ML estimates for materials that may not exist:

[ML-r2SCAN+rVV10 with HSE06 band edges] rhombohedral CuCrO2(1-102)/cubic Cu3NbS4(100): valence offset (film less substrate) = 0.3 eV
[ML-r2SCAN with HSE06's shift] amorphous Bi57S29W14 oxide (remark: a learned potential made the glass; this method failed a lab check): predicted Tauc gap = 3.9 eV
[ML-r2SCAN] IrSi on diamond(110): interface energy = 4.0 J/m²
[ML-r2SCAN+U] rhombohedral LiH3F4 (R-3c), at T = 300 K: isotopically pure lattice thermal conductivity = 3.0 W/(m K)
[ML-r2SCAN+rVV10] orthorhombic K2NiTe2 (Immm): shear modulus = 14 GPa
[ML-r2SCAN+rVV10] Cu2PdSiTe4 (I-42m): predicted band gap = 0.0 eV
[ML-r2SCAN] As in the Pt matrix (T = 600 K): free energy of segregation to grain boundaries = -0.7 eV
[an ML model of the study of a defect (r2SCAN, against HSE06's band edges)] monoclinic Zn2Sr3S8 (C2/m), Co_Sr defect (remark: further charges may be stable): defect's formation energy in mid-gap, under the growth that favours it = 1.8 eV
[ML-r2SCAN] triclinic YNbN3 (P1): electronic permittivity by r2SCAN = 9
[ML-r2SCAN] tetragonal N2Al (P4/mmm): formation energy = -0.5 eV/atom
[ML-r2SCAN+rVV10 with HSE06 band edges] Ir(111)–Sr-ended SrHfO3(010) (orthorhombic perovskite structure) interface: electron barrier = 3.0 eV
[an ML model of a dielectric-dependent hybrid with spin–orbit coupling] BaTiO3/PbZrO3 interface, (001) orientation, at the in-plane lattice constant of PrScO3 (remark: this method failed a lab check): electron barrier from the first layer into the second = 0.7 eV
[ML-HSE06] tetragonal Rb4ZrSe4 (P42/nmc): predicted band gap = 3.5 eV
[ML-r2SCAN+rVV10 with HSE06 band edges] Zn(0001)–La2SiO5(−101) (X1 oxyorthosilicate structure) interface: electron barrier = 2.7 eV
[ML-r2SCAN+rVV10 with HSE06 band edges] AgAuIn2S4 (I-4), S vacancy, in the growth that favours it most (remark: further charges may be stable): formation energy with Fermi level in mid gap = 1.6 eV
[ML-r2SCAN] YTa2O6 (C2/m), (110) surface: work function = 3.2 eV